ML-r²SCAN+U gives Li2UPuF8 (R3m) a hole mass of 33 m_e.
an ML model of a dielectric-dependent hybrid + SOC predicts that SrHfO3/SrSnO3 on La0.5Bi0.5AlO3(001) (remark: this method failed a lab check) has a hole barrier from the first layer into the second of 0.40 eV.
ML-DFT-r2SCAN predicts that KAsO₂(HPO₄) (#61) has a hole mass of 22.1 m_e.
ML-r²SCAN+rVV10 predicts that ordered Mg₀.₅Zn₀.₅Te (#115) has a mean linear thermal expansion at 300 K of 6.5 ppm/K.
ML-r²SCAN+rVV10 predicts that the (110) facet of GaSn₂Cl₅ (#140) has a surface energy of 0.21 J/m2.
ML-DFT-r2SCAN predicts that Y₀.₆₆Si₀.₃₄ glass (remark: a learned potential made the glass) has a density of 4.26 g/cm³.
ML-r²SCAN+rVV10 predicts that BeAs (#1) has a bulk modulus of 82 GPa.
ML-r²SCAN+rVV10 gives Zn(0001)/Sb₂Te₃ monolayer a unrelaxed work of separation of 0.49 J/m².
ML-DFT-r2SCAN gives Ca₂B₈O₁₅ (#2) an electron effective mass of 9.8 m_e.
ML-DFT-PBEsol predicts that Mg₂ScHf₃N₆ (#12) has a resistivity at 300 K of 18.9 μΩ cm.
ML-DFT-r2SCAN predicts that RbPd₂P₂ (#15) has a plasma frequency of 3.20 eV.
ML-r²SCAN+rVV10 gives C₃₀H₂₄MnN₄O₈ (#2) a shear modulus of 8.0 GPa.